# Learned estimates of DFT results for known or invented materials

formula	symmetry	functional	static relative permittivity
Bi2TeO6	P42/mnm	ML-r²SCAN+U and HSE06	31.8